Within ML-r²SCAN+rVV10 with HSE06 band edges, trigonal GeO₂ (10-11) with an AgScO₂ (0001) overlayer is found to have a valence-band offset (AgScO₂ minus GeO₂) of 3.18 eV. Within ML-r²SCAN+rVV10, ThTeSe (2L) (remark: this method failed a lab check) is found to have a work of separation of 0.295 J/m². Within ML-r²SCAN+rVV10, Nb₂O₅-ZrO₂-La₂O₃-SnO₂ glass (25.7 mol% Nb₂O₅, 16.7 mol% SnO₂ and 13.2 mol% La₂O₃, balance ZrO₂) (remark: a learned potential made the glass) is found to have a modulus of elasticity of 99 GPa. Within ML-r²SCAN+rVV10, monolayer BiOI on HfTe2 is found to have an unrelaxed W_sep of 0.21 J/m². Within ML-r²SCAN+rVV10, Mo₃Ga₃K₃CsF₂₉ (P2₁2₁2₁) (300 K) is found to have a kL (no isotope scattering) of 0.57 W/m-K. amorphous Si68Al23Na9 oxide was studied in ML-r²SCAN+rVV10 (remark: a learned potential made the glass), where its modulus of elasticity equals 70 GPa. Within ML-r²SCAN+rVV10, TaAuK₂S₄ (Fddd) is found to have a B0 of 22.9 GPa. CdKRbSe₂ (P3m1) was studied in ML-r²SCAN+rVV10, where its effective mass of holes equals 1.32 m₀. Within ML-r2SCAN, the (100) face of InAg₈Sb₂ (C2/m) is found to have a surface energy γ of 0.61 J/m². The (021) face of Ga₃PtSr (Cmcm) was studied in ML-r2SCAN, where its vacuum work function equals 3.71 eV. Within an ML model of a learned potential, Si₀.₆₆Mg₀.₃₄O₁.₄₉N₀.₁₁ glass is found to have a specific mass of 2.52 g/cm³. Within ML-r²SCAN+rVV10, C₁₄H₁₈N₂O₅Zn (C2/c) is found to have an effective mass of holes of 8.1 m₀. Within ML-r2SCAN, Zr₃Ga₅Y₂Si₂N₈ (Cm) is found to have a B0 of 154 GPa. the interface between RhSn₂ and GaN (10-10) was studied in ML-r²SCAN with HSE06 band edges (remark: this method failed a lab check), where its Schottky barrier to the conduction band equals 1.25 eV. PaCoS₃ (Pnma) was studied in ML-r2SCAN, where its unscreened plasma frequency equals 0.53 eV. Within ML-r²SCANh, WBi₆O₁₂ (R-3) is found to have a static εr of 50.8. Mo₃Re₈P₉C₄ (P-3m1) was studied in ML-PBEsol, where its B0 equals 262 GPa. amorphous Ni81Zr12Si7 oxide was studied in ML-r²SCAN+rVV10 (remark: a learned potential made the glass), where its gravimetric density equals 5.37 g/cm³. Within ML-r2SCAN, Ba2CdSi2O7 (P-421m) is found to have a conduction-band effective mass of 0.48 m₀. Within ML-r²SCAN with hybrid band edges, amorphous La0.7Tb0.3O1.29N0.14 on GaN (remark: a learned potential made the glass; this method failed a lab check; 4f levels left out) is found to have a conduction-band offset (La₀.₇Tb₀.₃O₁.₂₉N₀.₁₄ minus GaN) of 1.22 eV. MnGa2AlS6 (C2/c) was studied in ML-r2SCAN, where its optical permittivity ε_opt equals 8.6. Within ML-HSE06 + SOC, the In₀.₃₁₂₅Ga₀.₆₈₇₅As₀.₃₁₂₅Sb₀.₆₈₇₅–Zn₀.₃₁₂₅Cd₀.₆₈₇₅Se heterointerface on a (001) InAs substrate (remark: this method failed a lab check) is found to have a valence-band offset (In₀.₃₁₂₅Ga₀.₆₈₇₅As₀.₃₁₂₅Sb₀.₆₈₇₅ minus Zn₀.₃₁₂₅Cd₀.₆₈₇₅Se) of 1.25 eV. CuAu(101) on ZrO2-ended BaZrO3(001) (cubic perovskite structure) was studied in ML-r²SCAN+rVV10 with HSE06 band edges, where its Schottky barrier to the conduction band equals 2.00 eV. Within ML-r²SCAN+rVV10 with HSE06 band edges, TiAl(101) on Nb2O5(111) (B-type pentoxide structure) is found to have a Schottky barrier to the conduction band of 0.26 eV. La3MnCo3C3 (Immm) was studied in ML-r2SCAN (remark: without LO-TO splitting), where its highest-frequency Γ mode without LO–TO splitting equals 832 cm-1. Ru₂GdP₂ (I4/mmm) was studied in ML-r2SCAN, where its shear modulus G equals 99 GPa. Within ML-r2SCAN, Ta₂Zn₂CuO₈ (C2/c) is found to have an effective mass of holes of 8.1 m₀. Within ML-r²SCAN+rVV10, the (001) face of CdHgPBr (Pmma) is found to have a valence band maximum below the vacuum level of 6.05 eV. amorphous C48H26Si26 at 2.115 g/cm³ was studied in ML-r²SCAN+rVV10 (remark: a learned potential made the glass), where its energy of formation equals 0.20 eV/atom. Within ML-r2SCAN, the interface between YNi₃ and AlP (001) is found to have a γ_int of -0.05 J/m². SiGe (110) with a RbH (110) overlayer was studied in ML-r²SCAN+rVV10 with HSE06 band edges, where its valence-band offset (RbH minus SiGe) equals -2.34 eV. Within ML-r²SCAN+rVV10, SrAg₅ (11-21) grown on Cu₂ZnSnS₄ (100) (remark: this method failed a lab check) is found to have a work of separation of 1.45 J/m².